Q: What does ML-r²SCAN give for a neutral Pt vacancy in MgPt5Te [P4/mmm] (Pt-rich)?
A: The defect formation energy is 0.7 eV.

Task: estimate the ML-r2SCAN+rVV10 result for a neutral chromium vacancy defect in Co3CrTe4Th8 [R-3m, No. 166] (Cr-rich conditions).
Answer: defect formation energy 0.8 eV

Task: estimate the ML-r²SCAN result for a neutral rhodium vacancy defect in Fe9Ge10Rh9Y8 [I-4m2, No. 119] (Rh-rich conditions).
Answer: defect formation energy 1.0 eV

Q: What does ML-r2SCAN+rVV10 give for a neutral carbon vacancy defect in C10H13N3O7 [P21, No. 4] (C-rich conditions)?
A: The defect formation energy is 0.4 eV.

Q: What does ML-r²SCAN give for a neutral barium vacancy defect in BaO12Sr3Ti4 [P4/mmm, No. 123] (Ba-rich conditions)?
A: The defect formation energy is 9.1 eV.

Q: What does ML-r²SCAN give for a neutral hydrogen vacancy defect in C13H10N2O4 [P-1, No. 2] (H-rich conditions)?
A: The defect formation energy is 1.9 eV.

Task: estimate the ML-r²SCAN result for a neutral oxygen vacancy defect in O25Ta9V [I-4, No. 82] (O-rich conditions).
Answer: defect formation energy 4.6 eV

Q: What does ML-r2SCAN+rVV10 give for a neutral aluminum vacancy defect in Al4As3Sb [P-43m, No. 215] (Al-rich conditions)?
A: The defect formation energy is 3.8 eV.

Q: What does ML-r²SCAN give for a neutral oxygen vacancy defect in C8H7N5O2 [P-1, No. 2] (O-rich conditions)?
A: The defect formation energy is 1.8 eV.

Task: estimate the ML-r²SCAN result for a neutral lead vacancy defect in Pb2Y [I41/amd, No. 141] (Pb-rich conditions).
Answer: defect formation energy 0.8 eV

Task: estimate the ML-r²SCAN result for a neutral silicon vacancy defect in B2Bi8C3O31Si5 [P-1, No. 2] (Si-rich conditions).
Answer: defect formation energy 12.2 eV

Task: estimate the ML-r²SCAN result for a neutral vanadium vacancy defect in Te4V5 [C2/m, No. 12] (V-rich conditions).
Answer: defect formation energy 0.4 eV